Surrogate-model predictions

- YCu5(0001) on a ThN(100) substrate: ML-predicted r2SCAN+rVV10 ideal work of separation (W_sep) 2.2 J/m2
- ThSe(100) on a NaF(100) substrate: ML-predicted r2SCAN+rVV10 (remark: this method failed a lab check: work of separation) ideal work of separation (W_sep) 0.3 J/m2
- CaPtO3(011) on a cubic CdSe(100) substrate: ML-predicted r2SCAN+rVV10 ideal work of separation (W_sep) 1.2 J/m2
- Co2MnAl(110) on a BaSe(100) substrate: ML-predicted r2SCAN+rVV10 (remark: this method failed a lab check: work of separation) ideal work of separation (W_sep) 0.9 J/m2
- Pnma TiSi(210) on P2/c InTaO4(010): ML-predicted r2SCAN+rVV10 (remark: this method failed a lab check: work of separation) ideal work of separation (W_sep) 1.8 J/m2
- Ru2B3(10-12) on a MoB2(10-11) substrate: ML-predicted r2SCAN+rVV10 ideal work of separation (W_sep) 5.1 J/m2
- HfW2(110) on a BaPd(010) substrate: ML-predicted r2SCAN+rVV10 ideal work of separation (W_sep) 2.3 J/m2
- YB4(001) on a BaS(100) substrate: ML-predicted r2SCAN+rVV10 (remark: this method failed a lab check: work of separation) ideal work of separation (W_sep) 1.6 J/m2
- ZnAl2S4(110) on a cubic C(110) substrate: ML-predicted r2SCAN+rVV10 ideal work of separation (W_sep) 1.2 J/m2
- Cu(111) on a CsH(100) substrate: ML-predicted r2SCAN+rVV10 (remark: this method failed a lab check: work of separation) ideal work of separation (W_sep) 0.9 J/m2
- Fm-3m Ag(100) on P-4m2 AlGaAs2(112) [zincblende (110)]: ML-predicted r2SCAN+rVV10 (remark: this method failed a lab check: work of separation) ideal work of separation (W_sep) 1.2 J/m2
- CuAlSe2(110) on a PbI2(0001) substrate: ML-predicted r2SCAN+rVV10 ideal work of separation (W_sep) 0.2 J/m2
- Pm-3m Sr3BiN(100) on Pmc21 InGaN2(010) [wurtzite (10-10)]: ML-predicted r2SCAN+rVV10 ideal work of separation (W_sep) 1.8 J/m2
- TbTe(100) on a HfSiO4(110) substrate: ML-predicted r2SCAN+rVV10 (remark: this method failed a lab check: work of separation) ideal work of separation (W_sep) 0.6 J/m2
- Pd7Se2(10-1) on a LaRu2(100) substrate: ML-predicted r2SCAN+rVV10 ideal work of separation (W_sep) 3.5 J/m2
- I4/mmm Ba2SnO4(001) on Fddd RuAl2(111): ML-predicted r2SCAN+rVV10 ideal work of separation (W_sep) 1.1 J/m2